Surrogate-model predictions

crystal; functional; remark; interfacial work of separation [J m⁻²]
TiN(001)/Al-terminated 312 MAX-structured Ti3AlC2(0001) stack; ML-r²SCAN+rVV10; this method has passed no lab check, and failed one on pairs that react; 1.43
cubic NbC(100) on fcc Ni(100); ML-r²SCAN+rVV10; -; 3.18
tetragonal Zr2Si(001) on L12 NbRh3(110); ML-r²SCAN+rVV10; -; 4.95
WC-type ZrTe(10-11) on C15 PrMg2(111); ML-r²SCAN+rVV10; -; 1.92
P6/mmm HfB2(10-11) on Pnma NdGaO3(001); ML-r²SCAN+rVV10; this method failed a lab check: work of separation; 2.39
cubic DyH2(111) on rhombohedral SrSn2As2(0001); ML-r²SCAN+rVV10; -; 0.84
rock-salt LuN(100) on cubic BaZrO3(100); ML-r²SCAN+rVV10; -; 1.14
CsCl-type YbPd(110) on hexagonal Dy(10-11); ML-r²SCAN+rVV10; -; 2.01
cubic KCl(100) on tetragonal Ba2HfS4(001); ML-r²SCAN+rVV10; -; 0.31
fcc Pb(110) on tetragonal Cu2ZnGeSe4(101); ML-r²SCAN+rVV10; this method failed a lab check: work of separation; 1.02
orthorhombic FeAl6(001) on hexagonal CuS(0001); ML-r²SCAN+rVV10; -; 2.4
fcc Rh(111) on pyrochlore Bi2Ru2O7(111); ML-r²SCAN+rVV10; -; 2.54
P63/mmc Tc(0001) on Cmcm CaSO4(010); ML-r²SCAN+rVV10; this method failed a lab check: work of separation; 0.5
orthorhombic V3B4(001) on rhombohedral B6As(10-11); ML-r²SCAN+rVV10; this method failed a lab check: work of separation; 3.13
cubic RuAl(110) on fcc Al(100); ML-r²SCAN+rVV10; -; 4.05
P-43m Cu3TaSe4(110) on I-42d ZnGeP2(110); ML-r²SCAN+rVV10; -; 0.85